Estimates, from a fitted model

Columns: ML-estimated Debye temperature θ_D [kelvin]; ML-estimated modulus of rigidity [gigapascals]; ML-estimated formation energy [eV/atom]; ML-estimated compression modulus [GPa]
TbNi4Au: 328, 66, -0.38, 158
TmPtGe: 262, 57, -1.1, 140
SrSiGe2O7: 489, 53, -2.6, 110
PrZrRh: 183, 20.2, -0.63, 85
PbHgSiSe$_4$: 156, 14.9, -0.45, 31.8
MgCa$_3$Mn$_2$P$_2$As$_2$: 321, 38.8, -1.1, 53
BaSbCoF (space group No. 129): 256, 29.3, -1.8, 59
La$_2$Sn: 198, 25.6, -0.72, 48.1